Surrogate-model predictions

ML-estimated HSE06 gives an In dopant on a Hf site neighboring an Y dopant on a Hf site (InHf–YHf) in monoclinic hafnium(IV) oxide a binding energy (In$_\text{Hf}^{+}$ + Y$_\text{Hf}^{0}$ -> (In$_\text{Hf}$-Y$_\text{Hf}$)$^{+}$, isolated defects minus complex) of 0.99 eV.